Machine-learning estimates, not calculations

Within ML-r²SCAN+rVV10, a film of monoclinic TaSe<sub>3</sub>(001) on trigonal SrZn<sub>2</sub>P<sub>2</sub>(0001) (remark: this method failed a lab check: work of separation) is found to have a work per unit area to separate the interface into two free surfaces of 0.51 J/m2.